Estimated by a model fitted to DFT

At the ML-estimated r²SCAN+rVV10 level, VTc(100) on top of MoB$_2$(10$\bar{1}$4) shows a work of separation of 4.61 J/m².
At the ML-estimated r²SCAN+rVV10 level, ZrRu(111) on top of InP(111)A (remark: this method failed a lab check: work of separation) shows a work of separation of 3.38 J/m².